* rhombohedral B₆As (0001) covered by orthorhombic Pb₃O₄ (100): ML-r2SCAN+rVV10 dipole-induced potential shift at the interface 0.03 eV
* P63/mmc Os(10-11) on Pnna SnWO4(010): ML-r2SCAN+rVV10 dipole-induced potential shift at the interface 1.41 eV